Ru5NiZr2As2 (space group #127) by ML-DFT-r2SCAN -> ωp 2.51 eV